Machine-learning estimates (not first-principles results):

At the ML-r2SCAN+U level, V3O4F2 in P-1 shows an electron effective mass m* of 3.0 mₑ.
According to ML-r2SCAN+rVV10 with HSE06 band edges, the BaMg2Sb2(0001)/BeO(10-10) heterointerface has a valence band step from BeO to BaMg2Sb2 of 4.89 eV.
At the ML-r²SCAN level, non-crystalline Se0.57P0.25Ta0.18 (remark: a learned potential made the glass) shows a total dielectric constant (electronic + ionic) of 13.8.
According to ML-r²SCAN, the (10-11) ScMo3Pd2Ru6Ga4 surface in R-3m has a surface energy of 2.18 J/m^2.
At the ML-r2SCAN+rVV10 with HSE06 band edges level, the BaTe(100)/MgMoN2(10-10) heterointerface shows a valence band step from MgMoN2 to BaTe of -1.78 eV.
According to ML-HSE06, O9H8N4 in C2/m has an estimated band-gap energy of 4.22 eV.
According to ML-r2SCAN with HSE06 band edges, a NbTe2 contact on 3C-SiC(001) (remark: this method failed a lab check) has a ΦBn of 0.15 eV.
According to ML-r²SCAN, the (11-20) surface of CdZn3S4 in P3m1 has an IP of 6.24 eV.
According to ML-r²SCAN, La2CrPdAs2O2 in P-4m2 has an E_f of -2.09 eV atom⁻¹.
At the ML-r2SCAN on a learned potential's paths level, Bi diffusion via vacancies in ordered Ti5Si1.2Ge0.8Bi2 in Amm2 (path: the easiest) shows an activation energy for migration of 1.58 eV.
According to ML-r2SCAN with HSE06 band edges, TiOs on SiGe(110) (remark: this method failed a lab check) has a ΦBn of 0.54 eV.
At the ML-r²SCAN level, a dilute Cu solute in Sn in I41/amd shows a solution enthalpy referenced to the pure solute element of 0.75 eV.
At the ML-r²SCAN level, GdNb3O9 in P21/m shows an isotope-pure κph at room temperature, averaged over directions (BTE, r2SCAN) of 3.6 W/mK.
At the ML-r2SCAN+rVV10 with HSE06 band edges level, the MgS(100)/CdZnTe2(001) [zincblende (100)] heterointerface shows a valence band step from CdZnTe2 to MgS of -1.57 eV.
At the ML-r2SCAN+U and HSE06 level, MgCoCrO4 in Imma shows a static k value of 8.5.
At the ML-r2SCAN with HSE06 band edges level, interstitial H in Ba(OH)I in Pnma (in the growth that favours it most) (remark: further charges may be stable) shows an E_form (EF at midgap) of 1.34 eV.
According to ML-r2SCAN+rVV10 with HSE06 band edges, Tl_Pb in PbO in Pbcm (under the most favorable growth conditions for the defect) (remark: further charges may be stable) has an E_form (EF at midgap) of 0.24 eV.
At the ML-r2SCAN+rVV10 level, GaZnMoO4(OH) in Pnma shows a shear modulus of elasticity of 55 GPa.
At the ML-r²SCAN level, SmHGe in P63/mmc shows a r2SCAN plasma frequency of 2.40 eV.
According to an ML model of a dielectric-dependent hybrid + SOC, SrSn0.75Ti0.25O3/Sr0.5Ca0.5Zr0.5Hf0.5O3 on NdGaO3(001) (remark: this method failed a lab check) has a valence band step from Sr0.5Ca0.5Zr0.5Hf0.5O3 to SrSn0.75Ti0.25O3 of -0.07 eV.
At the ML-r2SCAN+rVV10 level, Tl(0001) on LaOBr(001) (matlockite structure) (remark: this method failed a lab check) shows a work of separation W_sep of 0.26 J/m^2.
At the ML-r²SCAN level, Nb2CrCo in P4/mmm shows an E_f of 0.02 eV atom⁻¹.
According to ML-DD-RSH-CAM with spin-orbit coupling, ordered LiGaTe0.25Se0.25S2.5 in P212121 has an estimated band-gap energy of 3.03 eV.
At the ML-r2SCAN+rVV10 level, In14Ga13As2P27 in R3 shows an isotope-pure κph at room temperature, averaged over directions (BTE, r2SCAN) of 20.8 W/mK.
At the ML-HSE06 level, the (210) surface of BeS in F-43m (from the bulk band edges) shows an IP of 6.90 eV.
At the ML-r²SCAN level, AgCrCeSe4 in Imma shows a compression modulus of 62 GPa.
At the ML-r2SCAN+rVV10 level, GaAsO4(01-12)/GaPO4(10-12) (remark: this method failed a lab check) shows a work of separation W_sep of 1.84 J/m^2.
At the ML-r2SCAN, quasi-harmonic to first order level, K2ZrAs2O6 in P-3m1 shows a direction-averaged linear expansion coefficient αL(300 K) computed with the r2SCAN functional of 14.1 10⁻⁶/K.
According to ML-HSE06, on the structure from r2SCAN+U, CoScNb2O8 in P-1 has an ε∞ of 5.25.
At the ML-r2SCAN+rVV10 level, NbAu2(11-20)/HgCdO2(11-1) (remark: this method failed a lab check) shows a work of separation W_sep of 2.35 J/m^2.
At the ML-r2SCAN+rVV10 with HSE06 band edges level, Cu3PSe4(010) with a Nb2B3(010) overlayer (remark: this method failed a lab check) shows a ΦBn of 0.62 eV.
According to ML-HSE06, non-crystalline tantalum silicon yttrium oxynitride (Ta0.55Si0.36Y0.09O1.115N0.743) (remark: a learned potential made the glass) has an estimated band gap Eg including band-tail states of 3.29 eV.